Machine-learning estimates, not calculations

crystal, space group, system, functional, remark, result
alpha-Al2O3, R-3c, 1NN complex of the Se_O substitutional defect with a single Na interstitial, ML-predicted HSE06, shallow levels aren't counted, location of ε(+3/+2) above the valence band edge 0.99 eV
C, Fd-3m, "vacancy-mediated Lu diffusion, diamond-cubic, on C's site, paired with a vacancy of C, charge -2", estimated r2SCAN, -, migration energy 9.11 eV
LaAlO3, R-3c, "+2 state of the interstitial S atom, rhombohedral", ML-predicted r2SCAN, -, migration barrier 1.73 eV
Si2N2O, Cmc21, nearest-neighbor pair of a V_N vacancy and a Se_N substitution, surrogate HSE06, -, energy released by the reaction Se_N(+1) + v_N(-1) → Se_N–v_N(0) 1.83 eV
"crystalline InGaZnO4, with Ga and Zn ordered in rows", -, Hf on Ga's site next to interstitial F, ML-estimated HSE06, -, binding energy (positive if they attract) (between neutral defects) 2.86 eV
β-Ga2O3, -, N_i defect directly beside one Si atom in place of a host O atom, surrogate HSE06, -, binding energy (positive if they attract) (between neutral defects) 1.59 eV
SiC, P63mc, "vanadium migration by the interstitial mechanism, 4H, charge +1", ML-estimated r2SCAN meta-GGA, -, migration barrier 3.02 eV
HfSiO4, I41/amd, Ta occupying one Si site as a nearest neighbour of a single Na interstitial, surrogate HSE06, -, binding energy for E_F pinned at the valence band's top -0.17 eV
monoclinic HfO2, P21/c, substitutional Se on the O site adjacent to substitutional Sn on the Hf site, ML-estimated HSE06, shallow levels aren't counted, 0/-2 thermodynamic level (from VBM) 4.55 eV
bixbyite Y2O3, -, Mn on Y's site next to Sn on Y's site, estimated HSE06, -, pair binding energy (Mn_Y(-1) + Sn_Y(-1) → Mn_Y–Sn_Y(-2)) 0.06 eV
"Hf0.5Zr0.5O2 in hafnia's polar orthorhombic form, with Hf and Zr in alternate (001) planes", -, "B atom at an interstitial site, q = +1", ML-r2SCAN, -, migration barrier 1.28 eV
Si, -, "C_Si–V_Si pair in the +2 charge state, diamond-cubic", ML-r2SCAN, -, activation energy for migration 2.42 eV